# A fitted model's guesses

ML-r²SCAN run on Hf10Zn3Si4Pd2Ru6 (No. 12) finished: ħω_p = 2.39 eV
ML-r2SCAN+rVV10 with HSE06 band edges run on Na2Lu2TeSe3 (No. 5), fluorine replacing tellurium (remark: further charges may be stable) finished: (0/1+) donor level above the valence band = 2.23 eV
ML-r2SCAN+rVV10 run on Ga3Te2Se2 (No. 12), (201) surface plane finished: work function = 4.82 eV
ML-r2SCAN+rVV10 with HSE06 band edges run on MgSnSb2 (No. 122), iridium replacing antimony, in the growth environment that most promotes this defect (remark: further charges may be stable) finished: ΔH_f (E_F = E_VBM + E_g/2) = 3.00 eV
ML-r2SCAN+U run on Rb2InMoF6 (No. 59) finished: predicted energy gap = 3.51 eV
ML-r²SCAN run on Ca2Sc8Fe3Ru3 (No. 44) finished: bulk modulus K = 68 GPa
ML-r2SCAN+rVV10 with HSE06 band edges run on TiO2-terminated cubic perovskite-structured BaTiO3(001)–Ni(111) interface finished: electron injection barrier = 0.14 eV
ML-r2SCAN and HSE06 run on CdSiO2 (No. 33) finished: total (electronic + ionic) dielectric constant = 9.5